Rough figures, taken from calculations and perturbed at random

With approximate DFT-r2SCAN, we obtain for diffusion of interstitial Sb in bixbyite yttria [Ia-3] (q = -1) a migration barrier for 3D percolation of 1.94 eV.
Calculations on N migration by the vacancy mechanism in HfO2 [Pca21] (polar orthorhombic, on O's site, paired with a vacancy of O, charge +1) with approximate DFT-r2SCAN yield an E_mig along [0 0 1] of 1.42 eV.
With approximate DFT-r2SCAN, we obtain for diffusion of the Mo_Ni-V_Ni complex in fluorite-type nickel disilicide [Fm-3m] (remark: In r2SCAN the search met a form with two or more host atoms on other elements' sites, 2.7 eV under the path's top; The r2SCAN search in 96 sites also met a path whose top is at only about 2.5 eV) a migration barrier for 3D percolation of 2.62 eV.
With approximate DFT-HSE06, we obtain for Na migration by the interstitial mechanism in Y3Al5O12 [Ia-3d] (garnet, charge +1) an E_mig along [1 -1 1] of 0.55 eV.